Predictions of a model fitted to DFT for known or invented materials (not calculations):

Formula; Functional; Remark; Contact angle [degrees]
Pd(111) in contact with TaN-terminated Ta2N(10−11) (ε-Fe2N type); ML-r2SCAN+rVV10; this method failed a lab check; 28
Cu(001) in contact with CaSnO3(001) (orthorhombic perovskite type); ML-r2SCAN+rVV10; this method failed a lab check; 102